Estimated by a model fitted to DFT

Crystal & Method & Remark & W$_{sep}$ [J m-2] \\
\hline
CsCl-type TmTl(100) deposited on fluorite CaF$_{2}$(110) & ML-predicted r2SCAN+rVV10 & this method failed a lab check: work of separation & 1.24 \\
P63/mmc V2AlC(0001) on Pnna GeAsSe(001) & ML-predicted r2SCAN+rVV10 & this method failed a lab check: work of separation & 2.44 \\
cubic ZrRh$_{3}$(110) deposited on tetragonal Mo$_{5}$Si$_{3}$(110) & ML-predicted r2SCAN+rVV10 & - & 4.74 \\
Fm-3m Cu(111) on Pm-3m SrMg(111) & ML-predicted r2SCAN+rVV10 & - & 2.09 \\
pyrite-type PdSb$_{2}$(100) deposited on rhombohedral NaHoS$_{2}$(0001) & ML-predicted r2SCAN+rVV10 & this method failed a lab check: work of separation & 0.36 \\
orthorhombic MoP$_{2}$(010) deposited on cubic ZrN(100) & ML-predicted r2SCAN+rVV10 & - & 1.85 \\
hexagonal Ti$_{2}$InN(0001) deposited on cubic AlAs(110) & ML-predicted r2SCAN+rVV10 & this method failed a lab check: work of separation & 2.79 \\
Fm-3m CdO(100) on Cmc21 Ge2ON2(110) & ML-predicted r2SCAN+rVV10 & - & 1.63 \\
chalcopyrite-type CuPN$_{2}$(101) deposited on cubic CaS(100) & ML-predicted r2SCAN+rVV10 & - & 1.28 \\
β-WP$_{2}$(010) deposited on rutile IrO$_{2}$(110) & ML-predicted r2SCAN+rVV10 & - & 1.99 \\
orthorhombic CaTi$_{2}$O$_{4}$(001) deposited on tetragonal TaP(001) & ML-predicted r2SCAN+rVV10 & - & 2.75 \\
fcc Pt(110) deposited on monoclinic MgWO$_{4}$(010) & ML-predicted r2SCAN+rVV10 & this method failed a lab check: work of separation & 1 \\